Machine-learning estimates, not calculations

estimated r2SCAN+rVV10 predicts that tetragonal CuAlS₂ (101) with a body-centered tetragonal In (101) overlayer (remark: this method failed a lab check: work of separation) has a work of separation of 0.65 J/m².
estimated r2SCAN+rVV10 gives cubic ZrOS (110) with a tetragonal Zr₃Te (110) overlayer (remark: this method failed a lab check: work of separation) a work of separation of 2.65 J/m².
estimated r2SCAN+rVV10 predicts that P63/mmc Ti(10-11) on P6/mmm FeSn(20-21) has a work of separation of 3.49 J/m².
estimated r2SCAN+rVV10 predicts that tetragonal BAsO₄ (100) with a rhombohedral MoB₂ (101̄1) overlayer (remark: this method failed a lab check: work of separation) has a work of separation of 2.61 J/m².